Machine-learning estimates for materials that may not exist.

Ac2Na3Te2 (space group R-3m), (0001) facet
functional: ML-RPBE
O adsorption energy (RPBE): -2.14 eV